These calculated values have been blurred a little, so none is exact

Calculations on substitutional Sr on the Hf site directly beside a vacant O site in monoclinic HfO2 with approximate HSE06 (remark: the host may rearrange around Sr_Hf(0)) yield a binding energy with pair and constituents neutral of 7.42 eV.